Estimated by a model fitted to DFT

1. film of Zr5Al3C(10-10) (P6_3/mcm) on aluminum(110) (Fm-3m): ML-estimated r2SCAN+rVV10 work of separation 2.7 J/m²
2. film of palladium silicide (11-21) (P-62m) on xenon(110) (Fm-3m): ML-estimated r2SCAN+rVV10 (remark: this method failed a lab check: work of separation) work of separation 0.3 J/m²
3. film of silver(111) (Fm-3m) on cesium hexachloroplumbate(IV) (100) (Fm-3m): ML-estimated r2SCAN+rVV10 (remark: this method failed a lab check: work of separation) work of separation 0.3 J/m²
4. film of magnesium diboride (10-11) (P6/mmm) on lead titanate (100) (P4mm): ML-estimated r2SCAN+rVV10 (remark: this method failed a lab check: work of separation) work of separation 1.8 J/m²
5. film of scandium monosilicide (010) (Cmcm) on ruthenium diantimonide (010) (Pnnm): ML-estimated r2SCAN+rVV10 (remark: this method failed a lab check: work of separation) work of separation 1.6 J/m²
6. film of ruthenium(10-11) (P6_3/mmc) on Ca3PN(100) (Pm-3m): ML-estimated r2SCAN+rVV10 (remark: this method failed a lab check: work of separation) work of separation 2.1 J/m²
7. film of Ti2GaN(0001) (P6_3/mmc) on tantalum disulfide (0001) (P6_3/mmc): ML-estimated r2SCAN+rVV10 work of separation 3.4 J/m²
8. I4/mcm Ta2B(101) on P63/mmc Ti(0001): ML-estimated r2SCAN+rVV10 work of separation 4.8 J/m²
9. film of zirconium monotelluride (10-11) (P-6m2) on rubidium trisulfide (100) (Cmc2_1): ML-estimated r2SCAN+rVV10 (remark: this method failed a lab check: work of separation) work of separation 2.1 J/m²
10. barium fluoride (111) (fluorite structure) with a CuAu(101) overlayer: ML-estimated r2SCAN+rVV10 (remark: this method failed a lab check: a work of adhesion's change between two substrates) work of separation 0.5 J/m²
11. film of trimolybdenum silicide (110) (Pm-3n) on ScAlN2(010) (Pmc2_1) [wurtzite (10-10)]: ML-estimated r2SCAN+rVV10 (remark: this method failed a lab check: work of separation) work of separation 3 J/m²
12. P63/mmc Zn(0001) on Pm-3n V3Sb(100): ML-estimated r2SCAN+rVV10 work of separation 2.7 J/m²
13. Si-terminated trivanadium silicide (111) (A15 structure) with an iron(110) overlayer: ML-estimated r2SCAN+rVV10 (remark: this method has passed no lab check, and failed one on pairs that react) work of separation 4.3 J/m²
14. Pnma Cr3C(011) on Pcca BiGaO3(001): ML-estimated r2SCAN+rVV10 (remark: this method failed a lab check: work of separation) work of separation 2.5 J/m²
15. film of Hf5Si3(10-10) (P6_3/mcm) on YNiSb(110) (F-43m): ML-estimated r2SCAN+rVV10 (remark: this method failed a lab check: work of separation) work of separation 2.9 J/m²
16. P-3m1 Sb2Te(0001) on Fm-3m Rb2PbCl6(111): ML-estimated r2SCAN+rVV10 (remark: this method failed a lab check: work of separation) work of separation 0.5 J/m²
17. film of Nb3Au(100) (Pm-3n) on distrontium silicide (001) (Pnma): ML-estimated r2SCAN+rVV10 (remark: this method failed a lab check: work of separation) work of separation 2 J/m²
18. P6/mmm YSi2(11-20) on Fm-3m Ir(100): ML-estimated r2SCAN+rVV10 work of separation 4.6 J/m²
19. film of Sr2Nb5O9(001) (P4/mmm) on tellurium(10-10) (P3_121): ML-estimated r2SCAN+rVV10 (remark: this method failed a lab check: work of separation) work of separation 1 J/m²
20. R-3m TlBiTe2(10-14) on P-3m1 AgScSe2(10-10): ML-estimated r2SCAN+rVV10 work of separation 0.5 J/m²
21. film of trinickel boride (010) (Pnma) on iridium oxide (100) (P4_2/mnm): ML-estimated r2SCAN+rVV10 work of separation 3.7 J/m²
22. film of potassium hexafluorosilicate (110) (Fm-3m) on lanthanum gallate (100) (Pnma): ML-estimated r2SCAN+rVV10 work of separation 0.5 J/m²
23. C2/m Ta2Te3(20-1) on F-43m LiZnN(100): ML-estimated r2SCAN+rVV10 (remark: this method failed a lab check: work of separation) work of separation 0.7 J/m²
24. zinc oxide (10−10) (wurtzite structure) with an aluminum(001) overlayer: ML-estimated r2SCAN+rVV10 (remark: this method failed a lab check: a work of adhesion's change between two substrates) work of separation 1.8 J/m²
25. film of InGaAs2(112) (P-4m2) [zincblende (110)] on lithium hydride (100) (Fm-3m): ML-estimated r2SCAN+rVV10 work of separation 0.4 J/m²
26. film of Ta5Ge3(110) (I4/mcm) on ThRh3(111) (Pm-3m): ML-estimated r2SCAN+rVV10 work of separation 4.4 J/m²
27. film of FeNi(100) (P4/mmm) on beryllium fluoride (10-10) (P3_121): ML-estimated r2SCAN+rVV10 (remark: this method failed a lab check: work of separation) work of separation 0.8 J/m²
28. film of disilicon dinitride oxide (010) (Cmc2_1) on calcium bromide (110) (Pnnm): ML-estimated r2SCAN+rVV10 work of separation 0.7 J/m²
29. P6/mmm NbAu2(11-20) on P4/mmm FePt(101): ML-estimated r2SCAN+rVV10 work of separation 3.7 J/m²
30. film of LaRh(010) (Cmcm) on NbIr3(110) (Pm-3m): ML-estimated r2SCAN+rVV10 work of separation 3.8 J/m²
31. film of aluminum niobate (20-1) (C2/m) on bismuth oxysulfide (021) (Pnnm): ML-estimated r2SCAN+rVV10 work of separation 1.1 J/m²
32. Ca-terminated calcium zirconate (010) (orthorhombic perovskite structure) with a rhodium(111) overlayer: ML-estimated r2SCAN+rVV10 (remark: this method failed a lab check: a work of adhesion's change between two substrates) work of separation 1.4 J/m²